Estimates for ideal, clean interfaces

crystal  functional  remark  work of separation [J/m2]
Hf3Ge2(110)/InP(110) stack  ML-estimated r2SCAN+rVV10  this method failed a lab check: work of separation  2.5